Within ML-HSE06 + SOC, Al0.6875Ga0.3125As/In0.875Al0.0625Ga0.0625As on In0.5625Ga0.4375P(001) (remark: this method failed a lab check) is found to have a conduction band step from the first layer to the second layer of -0.82 eV.